Approximate values from a learned model for possibly hypothetical materials

ML-r²SCAN run on Rb3TlSe2O8 (space group P-3m1) finished: splitting of the top two valence bands = 0.554 eV
ML-r²SCAN run on ordered ScMg1.5Hg1.5 (space group R3m) finished: elastic tensor component C13 = 33 GPa
ML-r2SCAN+rVV10 run on Au (001)/Y2O3 (110) (remark: this method failed a lab check) finished: adhesion energy Wad (capped at twice the metal's surface energy) = 1.06 J/m2
ML-r²SCAN run on CaPd3Al5 (space group Cmcm) finished: speed of longitudinal sound waves = 5.35 km/s
ML-r²SCAN run on Y3Ni8Zn (space group R3m) finished: resistivity–mean free path product along the worst axis = 21.5 ×10⁻¹⁶ Ω m²
ML-r²SCAN run on AgZn2 (space group I4/mmm) finished: smallest eigenvalue of the unscreened plasma frequency tensor = 8.69 eV
ML-r²SCAN run on Ca3RhSi3 (space group Cmcm) finished: resistivity–mean free path product along the worst axis = 87 ×10⁻¹⁶ Ω m²
ML-r2SCAN shifted to the HSE06 gap run on Cs3TeO3H3 (space group R3m) finished: direct optical absorption onset E_onset at 10 μm⁻¹ = 4.38 eV
ML-r²SCAN run on Lu2PtAl3 (space group Pmm2) finished: reflectance (λ = 550 nm) = 54.1 %
ML-r²SCAN run on SrCu2 (space group P6_3/mmc) finished: average elastic wave velocity vm = 2.14 km/s
ML-r2SCAN+rVV10 run on AgZnAsS3 (space group Cc) finished: vibrational Helmholtz energy A_vib at 600 K = -159 meV atom⁻¹
ML-HSE06 run on C14H11FN2S (space group P-1) finished: estimated band gap with SOC = 3.53 eV